Rough figures, taken from calculations and perturbed at random.

Note on Mg on Ga's site next to interstitial H in wurtzite GaN (P63mc): E_b (positive if bound) for neutral pair from neutral constituents with approximate HSE06 is about 4.60 eV.
According to approximate HSE06, the E_b (positive if bound) for neutral pair from neutral constituents for the germanium-indium pair (Ge_Si–In_Si) in c-Si (remark: Ge_Si–In_Si(0) may not be converged) equals about 0.5 eV.
This section concerns the gallium-platinum pair (Ga_Si–Pt_Si) in Si-I, whose E_b (positive if bound) for neutral pair from neutral constituents in approximate HSE06 is about 0.70 eV.
The E_b (positive if bound) for neutral pair from neutral constituents obtained with approximate HSE06 for the carbon-chlorine pair (C_Si–Cl_C) in 4H-SiC (remark: C_Si–Cl_C can rearrange into a lower defect) is 2.61 eV.
Approximate HSE06 predicts the E_b (positive if bound) for neutral pair from neutral constituents for a vacancy of O next to a vacancy of Zr in monoclinic ZrO2 (P21/c) (remark: the host may rearrange around v_O–v_Zr(0); the host may rearrange around v_Zr(0); v_Zr can rearrange into a lower defect) to be 5.98 eV.
Approximate HSE06 | the gold-tellurium pair (Au_Si–Te_Si) in diamond cubic Si | E_b (positive if bound) for neutral pair from neutral constituents | 2.1 eV
